1. CoH28C26N12 (P-6m2): ML-r²SCAN+rVV10 shifted to the HSE06 gap absorption threshold for vertical transitions at α = 1 μm⁻¹ 4.66 eV